Crystal & Theory & Remark & φ_Bn [eV] \\
\hline
Co(0001)–1L-WSi2N4 interface & ML-r2SCAN+rVV10 with HSE06 band edges & this method failed a lab check & 1.01 \\
ZrSiTe–1L-WSe2 interface & ML-r2SCAN+rVV10 with HSE06 band edges & this method failed a lab check & 1.43 \\
monolayer GaSe on PtTe2 & ML-r2SCAN+rVV10 with HSE06 band edges & this method failed a lab check & 0.98 \\
Ru(10-11)–1L-PtTe2 interface & ML-r2SCAN+rVV10 with HSE06 band edges & this method failed a lab check & 1.07 \\
Y(10-10)–1L-GaTe interface & ML-r2SCAN+rVV10 with HSE06 band edges & this method failed a lab check & 1.23 \\
Au(110)–1L-BiOCl interface & ML-r2SCAN+rVV10 with HSE06 band edges & this method failed a lab check & -0.09 \\
Ag(111)–1L-Sb2Te3 interface & ML-r2SCAN+rVV10 with HSE06 band edges & this method failed a lab check & -0.32 \\
Ta(110)–1L-MoSi2N4 interface & ML-r2SCAN+rVV10 with HSE06 band edges & this method failed a lab check & 0.61 \\
Ag(100)–1L-GaTe interface & ML-r2SCAN+rVV10 with HSE06 band edges & this method failed a lab check & 0.45 \\
NbSe2–1L-α-In2Se3 (tetrahedral In down) interface & ML-r2SCAN+rVV10 with HSE06 band edges & this method failed a lab check & 1.34 \\
Bi(01-12)–1L-TiS3 interface & ML-r2SCAN+rVV10 with HSE06 band edges & this method failed a lab check & 0.24 \\
PdTe2–1L-SnS interface & ML-r2SCAN+rVV10 with HSE06 band edges & this method failed a lab check & 1.31 \\
In(001)–1L-SnS2 interface & ML-r2SCAN+rVV10 with HSE06 band edges & this method failed a lab check & 0.20 \\
monolayer MoTe2 on VN(100) & ML-r2SCAN+rVV10 with HSE06 band edges & this method failed a lab check & 0.30 \\
monolayer WSi2N4 on Td-WTe2 & ML-r2SCAN+rVV10 with HSE06 band edges & this method failed a lab check & 1.58 \\
Zn(0001)–1L-GeSe interface & ML-r2SCAN+rVV10 with HSE06 band edges & this method failed a lab check & 0.81 \\